| Formula | Space group | System | Theory | Result |
|---|---|---|---|---|
| Sn3BN5 | No. 55 | at 300 K | ML-r²SCAN | volumetric heat capacity at constant volume 2.35 MJ/(m³ K) |
| V2SiNi9 | No. 123 | - | ML-r²SCAN | spin polarization at the Fermi level 68 % |
| Ta3VGe2C2 | P3m1 | - | ML-r²SCAN | magnetic moment per atom 0.000 μ_B/atom |
| Li6TaCu2NiO10 | No. 156 | - | ML-r²SCAN+U shifted to the HSE06 gap | estimated absorption onset relative to the band gap 0.160 eV |